Approximate values from a learned model for materials that may not exist (not simulated directly).

ML-DFT-r2SCAN gives rhombohedral SrZn2WO6 (strontium zinc tungsten oxide) (R3) a highest zone-centre LO frequency of 828 cm^-1.